formula, symmetry, case, functional, remark, result
SnMo2N3, P-62m, -, ML-r2SCAN meta-GGA, -, predicted band gap 0.00 eV
BaSrAsCl, P4bm, -, ML-r2SCAN+rVV10, -, mean electron effective mass 0.43 electron masses
Cs2CdTiO4, I-4, -, ML-DD-RSH-CAM with spin-orbit coupling, -, predicted band gap 6.44 eV
lanthanum disilicide, P6/mmm, (10-11) face, an ML model of the study of adsorption in HSE06 (starting from r2SCAN's structures), -, adsorption energy of COOH by HSE06 -0.99 eV
manganese diselenide, Pbca, (001) face, ML-r2SCAN meta-GGA, -, ionization potential 5.18 eV
"amorphous zirconium-silicon-boron (6 at.% Zr, 24 at.% Si and 70 at.% B, mass density 2.234 g cm⁻³)", -, -, ML-r2SCAN+rVV10, a learned potential made the glass, formation energy 0.16 eV/atom
YTc3Si2, Cmcm, -, "ML-r2SCAN+rVV10, from the Fermi surface", -, mean plasma frequency 3.26 eV
Sc2PtP8, P4/mmm, (100) face, ML-DFT-LDA, -, work function 4.89 eV
Al3Zr on amorphous Al2O3 with 2 O/nm² between them, -, -, ML-r2SCAN meta-GGA, a learned potential made the glass, unrelaxed work of separation 1.93 J/m²
FeB4 deposited on CdZnTe2(001), -, -, ML-r2SCAN with HSE06 band edges, this method failed a lab check, electron barrier 0.70 eV
bilayer YI3, -, -, ML-r2SCAN+rVV10, this method failed a lab check, work of separation 0.171 J/m²
YCu3O3, Pccn, (011) face, ML-r2SCAN meta-GGA, -, surface energy 0.77 J/m²
MgTi2O2(PO4)2, P2_1/c, fluorine substituting for oxygen, ML-HSE06 hybrid DFT, further charges may be stable, transition level above valence band (0/-1) 4.78 eV
CuGaSe2(101) on top of TbNiSb(100), -, -, ML-r2SCAN+rVV10, this method failed a lab check, work of separation 1.36 J/m²
Sr2Ti2Sb2OF2, R-3m, -, ML-r2SCAN meta-GGA, -, mean linear thermal expansion at 300 K 12.8 ppm/K
LaOs2 on InGaP2(001), -, -, ML-r2SCAN with HSE06 band edges, this method failed a lab check, electron barrier 0.53 eV
MgZn2N2, P-3m1, Al on Mg's site, ML-HSE06 hybrid DFT, further charges may be stable, transition level above valence band (+1/0) 1.44 eV
GaAl4N5, P312, nitrogen vacancy defect, ML-DD-RSH-CAM, further charges may be stable, transition level above valence band (0/-1) 5.08 eV
BaSnO3/KTa0.5Nb0.5O3 heterostructure on LSAT(001), -, -, an ML model of a dielectric-dependent hybrid + SOC, this method failed a lab check, electron barrier from the first layer into the second -0.19 eV
La3NbSb5, P-62m, "La_Nb–Nb_La double antisite, charge: 0", ML-r2SCAN+rVV10, -, energy to exchange two nearby atoms 2.79 eV
CdGeAsP, Cc, Li on Cd's site, ML-HSE06 hybrid DFT, further charges may be stable, transition level above valence band (0/-1) 0.00 eV
Ca4Sb2Te, Pbam, -, ML-HSE06 hybrid DFT, -, predicted band gap 1.27 eV
bilayer NbVBr4, -, -, ML-r2SCAN+rVV10, this method failed a lab check, work of separation 0.226 J/m²
Re(0001)/ZrO2-terminated BaZrO3(001) (cubic perovskite structure) stack, -, -, ML-r2SCAN+rVV10 with HSE06 band edges, -, electron barrier 1.56 eV
Be2Si2AsP3, C2, -, ML-r2SCAN meta-GGA, -, predicted band gap 1.32 eV
Na4AsV3O12, R3, oxygen vacancy defect, ML-HSE06 hybrid DFT, further charges may be stable, transition level above valence band (+1/0) 3.36 eV
"amorphous germanium-arsenic-selenium (15 at.% Ge, 48 at.% As and 37 at.% Se)", -, -, an ML model of a learned potential, -, density 4.36 g/cm³
MoGa31Sn8Sb16Se7I, Cm, -, ML-r2SCAN+rVV10, -, predicted band gap 0.10 eV
GdAl2SnSb, P-3m1, (0001) face, ML-r2SCAN meta-GGA, -, work function 4.39 eV
FeRu4Si3, Im-3m, -, ML-r2SCAN meta-GGA, -, formation energy -0.58 eV per atom
Sc17Ir6ReO36, P1, scandium vacancy defect, ML-r2SCAN with HSE06 band edges, further charges may be stable, transition level above valence band (+1/0) 0.39 eV
YAlSe3, Ama2, -, ML-r2SCAN+rVV10, without LO-TO splitting, highest zone-center phonon frequency 407 cm⁻¹